Surrogate-model predictions

O on N's site next to Ta on Ga's site in wurtzite GaN [P63mc] was studied in ML-HSE06 hybrid DFT, where its pair binding energy ((O(N)-Ta(Ga)) (q = +2) from O(N) (q = +1) + Ta(Ga) (q = +1), isolated defects minus complex) equals -0.51 eV. Within ML-predicted HSE06 hybrid DFT, a complex of vanadium at an interstitial site and Hf-site Ba in monoclinic HfO₂ [P2₁/c, no. 14] is found to have a pair binding energy (Fermi energy at mid-gap, isolated defects minus complex) of 1.61 eV. Within estimated HSE06 hybrid DFT, a complex of Si-site Pt and Si-site Bi (Pt(Si)–Bi(Si)) in 4H-SiC is found to have a pair binding energy (neutral defects, isolated defects minus complex) of 1.68 eV. Within estimated HSE06 hybrid DFT, a complex of substitutional C and substitutional Be (C(Si)–Be(Si)) in diamond cubic Si [Fd3̄m, no. 227] is found to have a pair binding energy (neutral defects, isolated defects minus complex) of 0.15 eV.